{"compound": "Ag1 F12 Na1 Rh1 Tl4", "space_group": "Cmc2_1", "system": "(021)-oriented surface", "method": "ML-DFT-r2SCAN", "surface energy σ [J/m2]": 0.24}